Provenance: each value below was estimated by a machine-learned model emulating the named method, and none was calculated or measured. Some random noise has been added.

Note on the PtGe/Si(001) heterointerface hosting a single Zr interstitial (remark: an idealized interface): segregation energy (best interface site versus semiconductor bulk, negative values favour pile-up) with estimated r2SCAN is -2.9 eV.
As for a film of Ru(0001) on MoO2(010) (tugarinovite structure) with 2.5 atoms of O per square nanometre at the interface (remark: not checked against measurements), the interfacial work of separation with estimated r2SCAN comes out at 0.9 J/m2.
For reference, the estimated HSE06 neutral-pair binding energy for bulk 2H-MoS2 containing the Li interstitial and one Sc atom in an interstitial position as nearest neighbours is 0.6 eV.
Within estimated r2SCAN, the segregation energy (negative when the best interface site is more stable than a site inside the semiconductor) for one Ti atom in an interstitial position at the interface of Si(001) with an overlayer of HfNi2Si2 (remark: an idealized interface) comes to -2.65 eV.
The estimated r2SCAN functional places the interfacial work of separation for Pt(001) on Fe2P-type Pd2Si(11-21) with an amount of N equivalent to 0.71 ML between them (remark: not checked against measurements) at 0.97 J/m².
The entry for the dopant-decorated vacancy NP3V in Ge records the estimated HSE06 total binding energy (energy released on assembling the neutral cluster from isolated neutral defects) as 6.0 eV.
System: a film of TiN(001) on WC-ended W2C(110) (ζ-Fe2N structure) with Cl at an areal density of 11.3 nm^-2 at the interface (remark: this method has passed no lab check, and failed one on pairs that react); functional: estimated r2SCAN+rVV10; work of adhesion (energy per area to part the interface into relaxed surfaces, leaving the impurity where the energy is lower): about 1.8 J/m².
Our estimated r2SCAN estimate of the energy of segregation (dopant at the optimal interface site minus dopant in the semiconductor) for substitutional Ga at the Si(001) face beneath a layer of Er5Si3 (remark: an idealized interface) is -1.0 eV.
For the Ga(010)/ζ-Fe2N-type W2C(111) interface after the addition of 0.93 ML of N (remark: this method has passed no lab check, and failed one on pairs that react), estimated r2SCAN+rVV10 gives the relaxed work of separation as 2.0 J/m².
Question: For O at an interstitial site immediately neighbouring substitutional As in germanium (remark: all defects neutral), what is the binding energy in estimated HSE06? Answer: 0.41 eV.
The estimated r2SCAN bulk-to-interface transfer energy (dopant energy at the best interface site minus that in the semiconductor) for Al on the Si sublattice in the interfacial region of amorphous Hf0.6Mg0.4O1.6/Si(001) (remark: an idealized interface; a learned potential made the glass) is -1.1 eV.
Result for ZrO2(101) (tetragonal zirconia structure) coated with Pd(001), with 8.8e14 Cl atoms per square centimetre at the boundary (remark: not checked against measurements), estimated r2SCAN level, relaxed interfacial work of separation: 0.15 J/m².
Going by estimated HSE06, the pair binding energy for substitutional H as a nearest neighbour of an extra Sc atom between lattice sites in Si (remark: all defects neutral) should be 3.1 eV.
